ML-r2SCAN+rVV10 predicts that a neutral fluorine vacancy in rhombohedral OsF2 (space group R3m) (F-rich growth conditions) has a defect formation energy of 3.66 eV.